Estimates, from a fitted model

# ML-estimated band gap [eV]
CoSb2S4 is 1.13
KGaZr2O6 (space group Pnma) is 4.89
Zn0.91Cd0.09O (space group P63mc, hexagonal) is 2.98
Al0.22Ga0.78N is 3.86
IrTi2Se4 is 0.32
InH3Mo3O6 is 2.05
LaMg2H7Pt is 1.41
Sn2Bi2Te2Se3 is 0.36
AgSmS2 is 2.17
Ba2GeO4 (space group I4/mmm, tetragonal) is 4.98
In1.8Tl0.2Se3 is 1.73
InGa3As0.05P3.95 is 2.18
KAl0.94Ga0.06W2O8 is 4.75
Ni0.6Fe0.4ZnMo3O8 is 1.33
La3InCuTe7 is 0.99
LiBa3SbO6 (space group R-3c) is 4.06